GaAl2As3 (Cc), Si on Al's site, in the growth that favours it most by ML-r2SCAN with HSE06 band edges (remark: further charges may be stable) -> formation energy with the Fermi level at midgap 0.39 eV
Al2GaCu3Sb2O12 (P31), Sb on Cu's site, in the growth that favours it most by ML-r2SCAN with HSE06 band edges (remark: further charges may be stable) -> formation energy with the Fermi level at midgap 1.92 eV